Estimates, from a fitted model

# ML-estimated thermal conductivity [W m⁻¹ K⁻¹]; ML-estimated formation enthalpy [eV per atom]; ML-estimated melting point [K]
Cd<sub>0.8</sub>Be<sub>0.2</sub>Se (cadmium beryllium selenide): 2.27 -0.72 1400
Pt-Os compound Pt<sub>0.07</sub>Os<sub>0.93</sub>: 72 0.00 3100
Y<sub>0.65</sub>Ca<sub>0.35</sub>MnO<sub>3</sub> (yttrium calcium manganese oxide): 2.59 -2.9 2000
CsNa2I3: 0.67 -1.6 820
Rb<sub>2</sub>Ta<sub>2</sub>S<sub>3</sub>F<sub>24</sub>: 0.85 -2.5 380
P2<sub>1</sub>3 HfHg<sub>6</sub>As<sub>4</sub>Br<sub>6</sub>: 0.392 -0.58 730
LiLa<sub>2</sub>VO<sub>6</sub> (lithium lanthanum vanadium oxide): 2.55 -3.2 1700
InBiTe<sub>3</sub> (indium bismuth telluride): 0.56 -0.27 850
Cr<sub>3</sub>NbO<sub>3.7</sub>Se<sub>0.3</sub>: 4.56 -2.0 1900
Rb<sub>0.55</sub>Ag<sub>0.4</sub>In<sub>0.99</sub>Bi<sub>0.01</sub>Te<sub>2</sub>: 0.427 -0.58 910
K<sub>6</sub>C<sub>2</sub>O<sub>7</sub>: 1.56 -1.9 1000
RbSe: 0.84 -1.1 880
Y<sub>2</sub>GaN<sub>3</sub> (yttrium gallium nitride): 4.47 -1.4 1900
CeOBiSe<sub>2</sub>: 0.82 -1.8 1500
CaCrS4: 2.15 -1.1 1200
SbTlO2: 2.03 -1.2 910
In<sub>0.75</sub>Al<sub>0.25</sub>S (indium aluminum sulfide) (P6<sub>3</sub>/mmc): 2.11 -0.8 1100
CGe<sub>3</sub>O<sub>5</sub>: 4.30 -1.6 1100
Fe<sub>3</sub>NbN<sub>3.72</sub>Se<sub>0.28</sub>: 8.6 -0.49 1700
Cs<sub>0.4</sub>Rb<sub>0.6</sub>Cl (cesium rubidium chloride): 0.95 -2.3 900
Ag<sub>9</sub>BiTe<sub>6</sub> (silver bismuth telluride): 0.228 -0.14 980
CsAlSi<sub>3</sub>O<sub>8</sub>: 2.15 -3.2 1600
C<sub>0.2</sub>N<sub>0.8</sub>: 6.6 0.64 320
Zr<sub>0.852</sub>Er<sub>0.148</sub>O<sub>1.926</sub> (zirconium erbium oxide): 2.10 -3.8 2400